Estimates, from a fitted model

# ML-estimated nanoindentation hardness [gigapascals]; ML-estimated formation enthalpy [eV atom⁻¹]; ML-estimated Debye temperature [kelvin]; ML-estimated thermal conductivity [W/(m K)]
Sb12Se, 1.0 -0.04 190 7.3
Fe1.075Mn1.075Ir5B2 (P4/mbm, #127), 7.7 -0.31 310 10.7
BaMgSi2O6 (C2/c, #15), 7.0 -3.3 480 2.85
ErCu2Si2, 4.9 -0.57 400 50
Mn2.15Ir4.6Rh0.4B2, 7.0 -0.35 310 11.8
GePd3 (Pmmn, #59), 3.9 -0.50 280 7.8
Pd4Ir2Sm2B (Fm-3m, #225), 5.6 -0.76 240 16.2
Ni3GeC2, 4.5 0.02 450 31.1